Estimated by a model fitted to DFT

Formula  Method  Remark  Interfacial work of separation [J/m2]
P63/mmc Lu(0001) with an Im-3m Fe(111) overlayer  ML-predicted r2SCAN+rVV10  -  4.03
P4/nmm NdOCl(001) with a Pm-3m HoRh(111) overlayer  ML-predicted r2SCAN+rVV10  this method failed a lab check: work of separation  0.77
Pnnm RuSb2(010) with a P3121 IrGe4(10-10) overlayer  ML-predicted r2SCAN+rVV10  this method failed a lab check: work of separation  1.68
Fm-3m VN(100) with a P6/mmm LaCu2(0001) overlayer  ML-predicted r2SCAN+rVV10  -  1.8
Fm-3m Rb2Se(110) with a F-43m InP(100) overlayer  ML-predicted r2SCAN+rVV10  -  0.67
Ag(111) on TaN-ended TaN(11−21) (ε-TaN structure)  ML-predicted r2SCAN+rVV10  this method has passed no lab check, and failed one on pairs that react  2.01
Fd-3m LaRh2(110) with a Fm-3m HfB12(100) overlayer  ML-predicted r2SCAN+rVV10  -  3.81
Pm-3n Mo3Ge(110) on Pnma LaYO3(100)  ML-predicted r2SCAN+rVV10  this method failed a lab check: work of separation  2.27
Fm-3m HgF2(110) on Pnma CaSnO3(010)  ML-predicted r2SCAN+rVV10  -  1.71
Pm-3m TiRe(110) with a P4/mmm FePt(100) overlayer  ML-predicted r2SCAN+rVV10  -  4.73
Fddd Sc2Te3(001) with a P-62m SrP(10-10) overlayer  ML-predicted r2SCAN+rVV10  -  0.94
Pmmn RuB2(110) with an I4/mcm Ir3Si(110) overlayer  ML-predicted r2SCAN+rVV10  -  4.82